Machine-learning estimates, not calculations

Crystal	Method	Remark	Work of separation [J/m²]
cubic ScAl$_3$(100) on a tetragonal ZnGa$_2$Te$_4$(100) substrate	surrogate r²SCAN+rVV10	this method failed a lab check: work of separation	1
W5Si3-type V$_5$Si$_3$(100) on a cubic NbO(100) substrate	surrogate r²SCAN+rVV10	-	4.1
I4/m Nb4N5(100) on I4/mcm CuAl2(110)	surrogate r²SCAN+rVV10	-	2
bcc Cs(110) on a B2 TmTl(110) substrate	surrogate r²SCAN+rVV10	-	0.7
C2/c Cu6Sn5(001) on F-43m AlSb(110)	surrogate r²SCAN+rVV10	this method failed a lab check: work of separation	1.2
P42/nmc ZrO2(001) on Pnma SrCO3(101)	surrogate r²SCAN+rVV10	-	0.9
Pnma CsPbBr3(010) on Pnma SrSnO3(101)	surrogate r²SCAN+rVV10	-	1.1
chalcopyrite CaGeN$_2$(001) on a tetragonal ZnGa$_2$Se$_4$(100) substrate	surrogate r²SCAN+rVV10	-	2
orthorhombic RuB$_2$(001) on a cubic CaS(100) substrate	surrogate r²SCAN+rVV10	this method failed a lab check: work of separation	1.2
tetragonal V$_3$B$_2$(201) on a hexagonal TaS$_2$(0001) substrate	surrogate r²SCAN+rVV10	-	2.2
Ta(110)/WB(112) interface	surrogate r²SCAN+rVV10	this method has passed no lab check, and failed one on pairs that react	5.2
oP$_{10}$-CrB$_4$(101) on a cubic La(100) substrate	surrogate r²SCAN+rVV10	-	3.6
body-centered cubic K(111) on a fluorite-type RaF$_2$(111) substrate	surrogate r²SCAN+rVV10	this method failed a lab check: work of separation	0.3
Fd-3m Ge(100) on F-43m ScPtSb(100)	surrogate r²SCAN+rVV10	-	1.6
Cmcm TaB(010) on P42/mnm GeO2(101)	surrogate r²SCAN+rVV10	this method failed a lab check: work of separation	4.3
rhombohedral CaGa$_2$As$_2$(10$\bar{1}$4) on a cubic Na$_2$Se(111) substrate	surrogate r²SCAN+rVV10	-	0.5